Neural-network predictions for known or invented materials (not simulated directly).

Within ML-r2SCAN meta-GGA, Sr2Sn (space group Pnma) is found to have an electronic permittivity of 13.2.

LiTlAg2Cd2Sn2S8 (space group Pmm2) was studied in ML-r2SCAN meta-GGA, where its electronic permittivity by r2SCAN equals 6.23.

SrCoP2O7 (space group P-1) was studied in ML-r²SCAN+U and HSE06, where its electronic permittivity equals 2.79.

Within ML-r2SCAN meta-GGA, lanthanum oxysulphide (space group P-3m1) is found to have an electronic permittivity by r2SCAN of 4.80.

Cs4Ag2VAsTe8 (space group P-1) was studied in ML-r2SCAN meta-GGA, where its electronic permittivity equals 7.07.

HgGaAlS4 (space group I-4) was studied in ML-r²SCAN and r²SCAN+rVV10, where its electronic permittivity equals 5.60.

PbZn(BO3)2 (space group P21/c) was studied in ML-r2SCAN meta-GGA, where its electronic permittivity equals 4.47.

Within ML-r2SCAN meta-GGA, Mg6V3In2GaO18 (space group P-1) is found to have an electronic permittivity by r2SCAN of 3.61.

Within ML-r2SCAN meta-GGA, Ge4Te3S (space group P2/c) is found to have an electronic permittivity by r2SCAN of 31.7.

Within ML-r²SCANh, trihafnium tetranitride (space group R-3m) is found to have an electronic permittivity of 8.2.

Ta2O5(CO2) (space group P-1) was studied in ML-r²SCAN and r²SCAN+rVV10, where its electronic permittivity equals 4.16.

lithium ditungstate (space group P-1) was studied in ML-r2SCAN meta-GGA, where its electronic permittivity by r2SCAN equals 3.52.

Bi2Ga4S9 (space group Pbam) was studied in ML-r2SCAN meta-GGA, where its electronic permittivity by r2SCAN equals 6.86.

SrNdDyO4 (space group Pnma) was studied in ML-r2SCAN meta-GGA, where its electronic permittivity equals 3.97.

Within ML-HSE06, on the structure from r²SCAN+rVV10, barium monoselenide (space group P213) is found to have an electronic permittivity in HSE06 of 5.07.

ScGaF6 (space group R-3) was studied in ML-r2SCAN meta-GGA, where its electronic permittivity by r2SCAN equals 2.17.